This document contains no calculations or measurements, only machine-learned estimates of what each named method would give. Some random noise has been added.

The value we adopt for the ML-predicted r²SCAN segregation energy per atom (most stable interface position minus a position inside the semiconductor) of the PdH (relaxed from COD 1539199)/Ge(110) interface with the Cl_i defect (remark: an idealized interface) is -3.0 eV.
In ML-predicted HSE, the binding energy (positive if they attract) (between neutral defects) associated with La_Ge-V_Ge in diamond-cubic Ge (Fd-3m) is about 2.7 eV.
System: Al on Ge's site next to Ta on Ge's site in zinc-blende SiGe (F-43m, an ordered alloy); functional: ML-predicted HSE; binding energy (positive if they attract) (between neutral defects): 1.1 eV.
The value we adopt for the ML-predicted r2SCAN+rVV10 relaxed film-substrate work of separation of Cu(111)/La2SiO5(100) (X1 oxyorthosilicate type) with 4.8 atoms of carbon per square nanometre between film and substrate (remark: this method failed a lab check: a work of adhesion's change between two substrates) is about 0.9 J/m^2.
Modelling a layer of TiAl(101) on a substrate of Ta2C(01-12) (anti-CdI2 type) with nitrogen at 8.8 atoms per nm² sandwiched between them (remark: this method has passed no lab check, and failed one on pairs that react) with ML-predicted r2SCAN+rVV10, one finds that the impurity-modified work of separation is 3.1 J/m^2.
This section concerns TiN(001) in contact with NiGe(111) (MnP type) across an interface containing manganese at an areal density of 6.1 nm^-2 (remark: not checked against measurements), whose relaxed interfacial work of separation in ML-predicted r²SCAN is 2.24 J/m^2.
Property: E_bind (neutral defects, energy cost of separating the pair); system: the complex formed by a S-on-Se substitution and a Sr-on-W substitution in 2H-tungsten(IV) selenide (P6_3/mmc); ML-predicted HSE value: 0.56 eV.
